ML-DFT-HSE06 predicts that monoclinic AsBaMn₂O₄ in C2 has a high-frequency dielectric constant of 4.17.

ML-DFT-HSE06 predicts that PdZrS3 in C2/m has a high-frequency dielectric constant of 8.3.